Rough figures, taken from calculations and perturbed at random

| Formula | Symmetry | System | Method | Result |
|---|---|---|---|---|
| ZnTe | F-43m | Sn migration by the interstitial mechanism, zinc-blende, charge 0 | approximate r2SCAN | three-dimensional migration energy 0.68 eV |
| NiSi | Pnma | Co migration by the vacancy mechanism, orthorhombic, on Ni's site, paired with a vacancy of Ni | approximate r2SCAN | migration barrier along [0 1 0] 3.12 eV |